Compound; Space group; System; Method; Result
Ag3In/AlN(10-10) stack; -; -; ML-DFT (r2SCAN); interface energy 1.95 J/m²
La5AuS4; Immm; (105) surface; ML-r2SCAN+rVV10; work function 2.46 eV
orthorhombic LaPtGe2; Pmc2_1; -; ML-DFT (r2SCAN); shear modulus 50 GPa
orthorhombic Cs4Zn3CdO6; P2_12_12_1; -; ML-hybrid DFT (HSE06); electronic permittivity 3.50
tetragonal Ba2ZnSi2OSe6; P-42_1m; -; ML-DFT (r2SCAN); static permittivity 8.6
monoclinic LaSbO3; P2_1/m; -; ML-GW (G₀W₀@HSE06); predicted band gap 3.64 eV
Ba5Nb4O15; P-3m1; Ba migration by the vacancy mechanism, charge: 2, path: the easiest; ML-r2SCAN on a learned potential's paths; migration barrier 1.05 eV
hexagonal Dy3(SeO3)4F; P6_3mc; -; ML-DFT (r2SCAN); bulk modulus 59 GPa